Crystal  Space group  System  Functional  Remark  Result
CaBiO<sub>3</sub>  R3, rhombohedral  -  ML-r²SCAN  -  ε<sub>∞</sub> 4.76
CaRuRhAs<sub>2</sub>  I-4m2, tetragonal  rhodium diffusing interstitially, path: the easiest  ML-r2SCAN on a learned potential's paths  -  migration barrier 0.75 eV
RbTl<sub>4</sub>InSn<sub>2</sub>Te<sub>3</sub>S<sub>4</sub>  Pm, monoclinic  -  ML-HSE06  -  estimated band gap E<sub>g</sub> 1.17 eV
La15Gd12Y5O48  Fm-3m  -  ML-r²SCAN  without LO-TO splitting  top zone-centre optical mode 615 cm-1